Approximate values from a learned model:

1. Hf2RuAg (space group #123): ML-r2SCAN estimated band-gap energy 0.00 eV
2. Sr8Ni7H24 (space group Ibam): ML-PBEsol compression modulus 71 GPa
3. Y3ZnGa (space group P-3): ML-r2SCAN ħω_p 1.87 eV
4. Y2MgCu(113) surface (space group #123): ML-RPBE N adsorption energy (RPBE) -2.18 eV